Estimated by a model fitted to DFT

Within ML-predicted r2SCAN, vacancy-mediated N diffusion in HfO2 (Pca21) (polar orthorhombic, on O's site, paired with a vacancy of O, charge +1) is found to have a migration barrier of 1.23 eV.